Values estimated by a neural network for known or invented materials (not calculations).

AlAu6Zn [P4/mmm] | ML-r2SCAN meta-GGA | elastic constant C12: 135 GPa
Pd2Ni3In3MnScMg2 [R3m] | ML-r2SCAN meta-GGA | elastic constant C12: 80 GPa
Ca4F3 [R-3m] | ML-r²SCAN+rVV10 | elastic constant C12: 32 GPa
MnNiCu2O4 [P2/m] | ML-r2SCAN meta-GGA | elastic constant C12: 84 GPa
In3Fe2Sr2Ge [P6_3/mcm] | ML-r2SCAN meta-GGA | elastic constant C12: 36 GPa
Y3PTe2 [P-3m1] | ML-r²SCAN+rVV10 | elastic constant C12: 38 GPa
Hf3Pt4Ga4 [I-42m] | ML-r2SCAN meta-GGA | elastic constant C12: 135 GPa
NaNbH3BS2O10 [C2/c] | ML-r²SCAN+U | elastic constant C12: 19 GPa